Estimates for ideal, clean interfaces

- Au$_2$O$_3$(110) [Fdd2]/PbTiO$_3$(100) [P4mm] stack: surrogate r2SCAN+rVV10 separation work 2.09 J m-2
- Co(111) [Fm$\bar{3}$m]/SiC(100) [F$\bar{4}$3m] stack: surrogate r2SCAN+rVV10 (remark: this method failed a lab check: work of separation) separation work 5.61 J m-2
- R-3m MoB2(10-14) on P-3m1 Sb2Te(0001): surrogate r2SCAN+rVV10 separation work 1.22 J m-2
- Pm-3m RuAl(111) on P21/m Pt6Si5(001): surrogate r2SCAN+rVV10 separation work 5.84 J m-2
- ζ-Fe2N-structured V$_2$C(110) covered by Bi(0001): surrogate r2SCAN+rVV10 (remark: this method has passed no lab check, and failed one on pairs that react) ideal work of separation (W$_{sep}$) 2.04 J m-2
- Ga$_2$AsP(001) [P$\bar{4}$m2] [zincblende (100)]/SrHfO$_3$(010) [Pnma] stack: surrogate r2SCAN+rVV10 separation work 1.53 J m-2
- ζ-Fe2N-structured W$_2$C(101) covered by Zr(0001): surrogate r2SCAN+rVV10 (remark: this method has passed no lab check, and failed one on pairs that react) ideal work of separation (W$_{sep}$) 4.76 J m-2
- Ni$_3$P(100) [I$\bar{4}$]/KBr(110) [Fm$\bar{3}$m] stack: surrogate r2SCAN+rVV10 (remark: this method failed a lab check: work of separation) separation work 0.58 J m-2